# Output of a DFT surrogate (not first-principles results)

TiV5Te6 (P4mm); ML-r²SCAN; energy of formation: -0.58 eV/atom
YPt2Ge (Pnma), (211) surface; ML-r²SCAN; surface energy: 1.31 J/m2
lanthanum gold sulfide (La2AuS4) (No. 14); ML-r²SCAN; energy of formation: -1.80 eV/atom
gallium-silicon-arsenic-selenium-sulfur glass (29 at.% Ga, 7 at.% Si, 26 at.% As, 4 at.% Se and 34 at.% S); ML-HSE06 (remark: a learned potential made the glass); estimated gap without tail states: 2.38 eV